Machine-learning estimates, not calculations

Task: estimate the surrogate HSE06 result for an extra, interstitial O atom beside a Hf vacancy in monoclinic HfO2 (P21/c) (remark: shallow levels aren't counted).
Answer: transition level above valence band (-2/-4) 2.47 eV

Task: estimate the estimated HSE06 hybrid DFT result for a defect pair of Sc incorporated on the Al sublattice and a vanadium interstitial defect in AlAs (aluminum arsenide).
Answer: E_bind for Sc_{Al}⁰ + vanadium_{i}⁺ ⇌ (Sc_{Al}-vanadium_{i})⁺ (positive if bound) 0.31 eV

Q: What does ML-HSE06 give for a complex of substitutional Ag on the Zr sublattice and Ca in place of one Zr atom in monoclinic ZrO2?
A: The binding energy (positive if they attract) (Ag_Zr(0) + Ca_Zr(0) → Ag_Zr–Ca_Zr(0)) is 0.94 eV.

Q: What does ML-predicted HSE06 give for In at a site normally held by Al with substitutional Fe on the Al site as its nearest neighbour in sapphire (Al2O3)?
A: The binding energy of the -2 complex is 0.27 eV.

Q: What does surrogate HSE06 give for a pair made of a vanadium interstitial and a F interstitial in zinc-blende Si$_{0.5}$Ge$_{0.5}$ (F$\bar{4}$3m, no. 216) (an ordered alloy)?
A: The pair binding energy for F$_\text{i}^{-}$ + vanadium$_\text{i}^{+}$ ⇌ (F$_\text{i}$–vanadium$_\text{i}$)$^{0}$ (> 0 is attractive) is 0.81 eV.

Q: What does ML-r2SCAN give for Ge interstitial, q = 0 in orthorhombic YF3?
A: The kinetic barrier to long-range diffusion is 0.73 eV.

Task: estimate the ML-r2SCAN result for Ru_C + V_C complex in charge state +1 in SiC (4H).
Answer: hopping barrier for long-range diffusion 4.86 eV

Task: estimate the surrogate HSE06 result for a vacancy of Si next to interstitial N in diamond cubic Si (Fd-3m) (remark: shallow levels aren't counted).
Answer: transition level above valence band (0/-1) 0.78 eV

Task: estimate the ML-predicted HSE06 result for the nearest-neighbour pair of Sb substituting for In and an extra O atom between lattice sites in bixbyite In2O3 (Ia-3) (remark: shallow levels aren't counted).
Answer: charge transition level (+2/0) below the conduction band minimum 1 eV

Task: estimate the ML-predicted HSE06 result for the Zr_Ga-Mn_i complex in beta-Ga2O3 (remark: shallow levels aren't counted).
Answer: transition level below conduction band (+2/+1) 1.04 eV

Q: What does ML-predicted HSE06 give for a Cd_Si substitution next to selenium in place of one nitrogen atom in β-Si3N4 (remark: shallow levels aren't counted)?
A: The transition level for +1/0 relative to the VBM is 0.56 eV.

Task: estimate the estimated HSE06 result for a Cu interstitial next to a Mn interstitial in rutile TiO2 (remark: shallow levels aren't counted).
Answer: E_C − ε(+2/+1) 0.56 eV

Q: What does ML-HSE06 give for a nearest-neighbor pair of Si on the Ca site and a Hf atom occupying a Ca site in cubic CaF2 (remark: shallow levels aren't counted)?
A: The ε(-1/-2) above the valence band maximum is 8.64 eV.

Q: What does ML-r2SCAN give for vacancy-mediated Nb diffusion in Ir (Fm-3m) (fcc, on Ir's site, paired with a vacancy of Ir)?
A: The kinetic barrier to long-range diffusion is 2.47 eV.

Task: estimate the surrogate HSE06 result for Hf replacing a Zn atom next to a Si atom occupying a Zn site in wurtzite ZnO.
Answer: binding energy in the neutral charge state -1.28 eV

Q: What does ML-predicted r2SCAN give for diffusing S interstitials in charge state +2 in GaN (wurtzite)?
A: The migration barrier is 1.27 eV.